aluminum telluride (AlTe) possesses an ML-estimated Vickers hardness of 0.62 GPa.
gadolinium scandium platinum boride (Gd₀.₂₄Sc₀.₇₆Pt₃B) possesses an ML-estimated Vickers hardness of 6.0 GPa.